These calculated values have been blurred a little, so none is exact

wurtzite GaN, complex of Fe substituting for Ga and interstitial Be at nearest-neighbour separation / approximate HSE06 / +1/0 level relative to the VBM 3.25 eV
monoclinic HfO2, complex of substitutional fluorine on the oxygen sublattice and nitrogen in place of one oxygen atom / approximate HSE06 (remark: at or just beyond a band edge in HSE06) / transition level for -1/-2 relative to the VBM 5.53 eV